These calculated values have been blurred a little, so none is exact

germanium, Bi on the Ge site next to interstitial F by approximate HSE06 => Fermi-level-dependent binding energy at mid-gap 0.28 eV
monoclinic ZrO2, O monovacancy with the Mg-on-Zr substitution as its nearest neighbour by approximate HSE06 (remark: the host may rearrange around Mg_Zr–v_O(+2)) => binding energy (positive if they attract) (Mg_Zr(0) + v_O(+2) → Mg_Zr–v_O(+2)) 1.12 eV
zinc-blende CdTe (space group F-43m), first-neighbour pair formed by an empty Cd lattice site and I on the Te sublattice by approximate HSE06 => defect-pair binding energy for I_Te(+1) + v_Cd(-2) → I_Te–v_Cd(-1) 0.99 eV
monoclinic HfO2, Al on Hf's site next to F on O's site by approximate HSE06 => pair binding energy for a Fermi level at the conduction band's bottom 0.41 eV
CuAu-type InGaAs2, Zn in place of one Ga atom next to the Ga vacancy, an ordered alloy by approximate HSE06 (remark: Zn_Ga–v_Ga(-1) can rearrange into a lower defect; Zn_Ga–v_Ga can rearrange into a lower defect; v_Ga can rearrange into a lower defect) => pair binding energy at total charge -1 0.1 eV
w-AlN, H interstitial beside Be on the Al site by approximate HSE06 => binding energy (positive if they attract) (Be_Al(-1) + H_i(-1) → Be_Al–H_i(-2)) -0.52 eV
hafnon, HfSiO4, B_Si-P_Si pair by approximate HSE06 => binding energy (positive if they attract) (B_Si(-1) + P_Si(-1) → B_Si–P_Si(-2)) -0.41 eV
β-Si3N4, nearest-neighbour pair of one Mg atom in place of a host Si atom and Mg substituting for Si by approximate HSE06 (remark: the host may rearrange around Mg_Si–Mg_Si(0)) => charge-neutral pair binding energy 1.46 eV
silicon, Ge on Si's site next to Ge on Si's site by approximate HSE06 => binding energy (positive if they attract) (Ge_Si(0) + Ge_Si(0) → Ge_Si–Ge_Si(0)) -0.07 eV
tungstenite (WS2) (space group P63/mmc), Nb_W-H_i pair by approximate HSE06 => stabilization energy of the pair in Nb_W(-1) + H_i(+1) → Nb_W–H_i(0) 0.74 eV
HfZrO4 (space group Pc), La_Zr-N_O pair, an ordered alloy by approximate HSE06 => binding energy (positive if they attract) (La_Zr(-1) + N_O(+3) → La_Zr–N_O(+2)) 1.1 eV
diamond, complex of a Mg atom occupying a C site and a H interstitial by approximate HSE06 => charge-neutral pair binding energy 3.59 eV
wurtzite GaN (space group P63mc), P on N's site next to interstitial Be by approximate HSE06 => binding energy of the complex formed via P_N(0) + Be_i(+2) → P_N–Be_i(+2) 0.18 eV
4H-SiC, C_Si-H_i complex by approximate HSE06 => binding energy evaluated at the conduction band's bottom 0.71 eV
InGaZnO4 (space group P2/m), nearest-neighbour pair of H at an interstitial site and substitutional W on the In site, an ordered alloy by approximate HSE06 => binding energy evaluated at the conduction band's bottom -0.35 eV
2H-MoS2, Nb on the Mo site next to O on the S site by approximate HSE06 => binding energy (positive if they attract) (Fermi level at the conduction band's bottom) 0.3 eV
β-Ga2O3 (space group C2/m), Sn substituting for Ga paired with substitutional Zn on the Ga sublattice by approximate HSE06 => reaction energy gain for Sn_Ga(+1) + Zn_Ga(-1) → Sn_Ga–Zn_Ga(0) 0.52 eV
bixbyite In2O3 (space group Ia-3), Zr on In's site next to interstitial H by approximate HSE06 => binding energy (attraction positive) for Zr_In(+1) + H_i(+1) → Zr_In–H_i(+2) -0.39 eV
α-Al2O3, Y_Al-V_Al complex by approximate HSE06 (remark: the host may rearrange around Y_Al–v_Al(+3); Y_Al–v_Al can rearrange into a lower defect; v_Al(+2) can rearrange into a lower defect; the host may rearrange around v_Al(+2); v_Al can rearrange into a lower defect) => binding energy of the complex formed via Y_Al(+1) + v_Al(+2) → Y_Al–v_Al(+3) 0.56 eV
quartz-type GeO2, P on Ge's site next to Y on Ge's site by approximate HSE06 (remark: Y_Ge can rearrange into a lower defect) => binding energy (positive if they attract) (P_Ge(+1) + Y_Ge(-1) → P_Ge–Y_Ge(0)) 1.31 eV
cubic BN, S in place of one N atom next to a Si atom occupying a B site by approximate HSE06 => binding energy of the +2 complex -2.15 eV
rutile TiO2, nearest-neighbor pair of a Mg_Ti substitution and fluorine at an oxygen site by approximate HSE06 (remark: sensitive to the host's soft mode) => binding energy (positive if they attract) (between neutral defects) 2.8 eV
zinc-blende InP, nearest-neighbour configuration of Se at a site normally held by P and C substituting for P by approximate HSE06 => neutral-state association energy 1.62 eV
zinc-blende GaSb (space group F-43m), complex of Be substituting for Ga and a missing Ga atom by approximate HSE06 => binding energy of the pair in charge state -2 -0.25 eV
wurtzite BeO, single F atom replacing O and the B_Be substitutional defect side by side by approximate HSE06 (remark: B_Be–F_O can rearrange into a lower defect) => binding energy in the neutral charge state 3.66 eV
zinc-blende SiGe (space group F-43m), vacancy on the Ge site next to a H atom at an interstitial site, an ordered alloy by approximate HSE06 (remark: v_Ge–H_i(0) can rearrange into a lower defect; v_Ge(-1) can rearrange into a lower defect) => binding energy of the complex formed via v_Ge(-1) + H_i(+1) → v_Ge–H_i(0) 2.43 eV